1. rhombohedral KTl2Sc3F12 [R-3m]: ML-r2SCAN shifted to the HSE06 gap optical absorption edge at 1 μm⁻¹ (direct transitions only) 6.82 eV
2. triclinic B10H18O4 [P-1]: ML-r2SCAN+rVV10 shifted to the HSE06 gap optical absorption edge at 1 μm⁻¹ (direct transitions only) 6.57 eV